Estimated by a model fitted to DFT

crystal; symmetry; system; method; migration barrier [eV]
monoclinic zirconium(IV) oxide; P2₁/c; diffusion of Zr-site Cd via Zr vacancies, -6 charge state; ML-HSE06; 2.28
4H-carborundum; P6₃mc; diffusion of C-site N via C vacancies, neutral; ML-r²SCAN; 3.74